Machine-learning estimates, not calculations

Within surrogate r2SCAN+rVV10, a film of orthorhombic CaAg(010) on cubic titanium nitride (100) is found to have a work of separation of 1.07 J m-2.